# ML estimates (not calculations)

ML-r2SCAN with HSE06 band edges run on double perovskite Ba₂CaTeO₆, Eu-on-Ca substitution, in the growth that favours it most (remark: further charges may be stable) finished: midgap formation energy = -0.4 eV
ML-r2SCAN with HSE06 band edges run on HfS₂ (hafnium(IV) sulfide) (Fd3̄m), Al-on-Hf substitution, in the growth that favours it most (remark: further charges may be stable) finished: midgap formation energy = 1.1 eV
ML-r2SCAN with HSE06 band edges run on GeO₂ (germanium(IV) oxide) (Pbcn), O vacancy defect, in the growth that favours it most (remark: further charges may be stable) finished: midgap formation energy = 0.5 eV
ML-r2SCAN with HSE06 band edges run on CaGeF6 (R-3), O on F's site, in the growth that favours it most (remark: further charges may be stable) finished: midgap formation energy = 2.0 eV